Crystal & Space group & Functional & Energy separation of the spin-split valence bands [meV] \\
\hline
sodium fluoride (NaF) & Fm-3m, #225 & ML-r²SCAN+SOC & 0.00 \\
Hg(SbF6)Br & P1 & ML-r²SCAN+SOC & 12.76 \\
K6Si3Se2S4O3 & C2, #5 & ML-r²SCAN+SOC & 0.14 \\
Ti2CaO5 & C2/c, #15 & ML-r²SCAN+SOC & 0.00 \\
Cs2InAsTe & Ima2 & ML-r²SCAN+SOC & 2.99 \\
CaNa2B6O11 & C2/c, #15 & ML-r²SCAN+SOC & 0.00 \\
InSHSe & Cm, #8 & ML-r²SCAN+SOC & 0.84 \\
MnBiTl2Cl6 & Fm-3m, #225 & ML-r²SCAN+SOC & 0.00 \\
GeAsF6 & P-31c & ML-r²SCAN+SOC & 0.00 \\
FrAgH2 & Fd-3m & ML-r²SCAN+SOC & 0.00 \\
RhMg7Br12 & R-3, #148 & ML-r²SCAN+SOC & 0.00 \\
K2RbRhF6 & Fm-3m & ML-r²SCAN+SOC & 0.00 \\
C8H10BrN3O2 & P-1, #2 & ML-r²SCAN+SOC & 0.00 \\
KSrB3H12 & Pna21, #33 & ML-r²SCAN+SOC & 0.03 \\
RaNa2P4O12 & I-4, #82 & ML-r²SCAN+SOC & 1.43 \\
Li2CeP2O8 & P21/c, #14 & ML-r²SCAN+SOC & 0.00 \\
Ag5VO4Se & P4/nmm, #129 & ML-r²SCAN+SOC & 0.00 \\
olivine-type InLiGeO4 & - & ML-r²SCAN+SOC & 0.00 \\
ThRhSn & F-43m & ML-r²SCAN+SOC & 11.80 \\
BiC3O6 & C2, #5 & ML-r²SCAN+SOC & 3.97 \\
B11H16Cl2InN4 & P-1, #2 & ML-r²SCAN+SOC & 0.00 \\
TiZrCa2N4 & P2/m, #10 & ML-r²SCAN+SOC & 0.00 \\
LiB6C & Amm2, #38 & ML-r²SCAN+SOC & 0.01 \\
Ag4BrClI2 & Pmmn, #59 & ML-r²SCAN+SOC & 0.00 \\
Cd2SrF6 & P-31m, #162 & ML-r²SCAN+SOC & 0.00 \\
KTl(HF2)2 & I422 & ML-r²SCAN+SOC & 0.00 \\
C18H28F6O6Ag & P-1 & ML-r²SCAN+SOC & 0.00 \\
C6H16Cl2O10Te2V2 & P-1, #2 & ML-r²SCAN+SOC & 0.00 \\
cadmium aluminate (CdAl2O4) & Fd-3m, #227 & ML-r²SCAN+SOC & 0.00 \\
C18H15BrCl3NO & P1, #1 & ML-r²SCAN+SOC & 0.43 \\
Cu2CeBa2S5 & C2/m, #12 & ML-r²SCAN+SOC & 0.00 \\
NbGa3Ca3Ge2O14 & P321, #150 & ML-r²SCAN+SOC & 12.16 \\